Surrogate-model predictions

ML-predicted r2SCAN+rVV10 predicts that Fd-3m LaRh2(100) on P-3m1 MgO2H2(0001) (remark: this method failed a lab check: work of separation) has a work of separation of 1.13 J/m².
ML-predicted r2SCAN+rVV10 gives a half-Heusler TaRuSb(110)/chalcopyrite AgGaTe$_{2}$(110) junction a work of separation of 1.98 J/m².
ML-predicted r2SCAN+rVV10 gives a NaCl-type ThGe(100)/cubic BaNbO$_{3}$(110) junction a work of separation of 1.72 J/m².
ML-predicted r2SCAN+rVV10 gives a hexagonal Nb$_{3}$S$_{4}$(10$\bar{1}$0)/orthorhombic YSi(111) junction a work of separation of 2 J/m².
ML-predicted r2SCAN+rVV10 gives a kagome CoSn(10$\bar{1}$0)/B2 TiRe(111) junction a work of separation of 4.01 J/m².
ML-predicted r2SCAN+rVV10 predicts that LiTaO$_{3}$(11$\bar{2}$0) (lithium niobate type) with a TiAl(101) overlayer (remark: this method failed a lab check: a work of adhesion's change between two substrates) has a work of separation of 2.08 J/m².
ML-predicted r2SCAN+rVV10 gives a hexagonal TiSe(10$\bar{1}$0)/hexagonal Pd$_{2}$Ge(10$\bar{1}$0) junction a work of separation of 2.02 J/m².
ML-predicted r2SCAN+rVV10 gives a bcc Mo(110)/perovskite GdGaO$_{3}$(001) junction (remark: this method failed a lab check: work of separation) a work of separation of 2.46 J/m².
ML-predicted r2SCAN+rVV10 predicts that a tetragonal Bi$_{2}$O$_{2}$Te(112)/trigonal BaZnO$_{2}$(10$\bar{1}$0) junction has a work of separation of 1.51 J/m².
ML-predicted r2SCAN+rVV10 gives a cubic ZnS(100)/tetragonal AlInAs$_{2}$(001) [zincblende (100)] junction a work of separation of 0.79 J/m².
ML-predicted r2SCAN+rVV10 predicts that Cmcm NiB(110) on Fm-3m PtIn2(111) has a work of separation of 2.34 J/m².
ML-predicted r2SCAN+rVV10 predicts that a cubic Mo$_{3}$Ga(110)/γ′-Cu$_{3}$Al(100) junction has a work of separation of 4.08 J/m².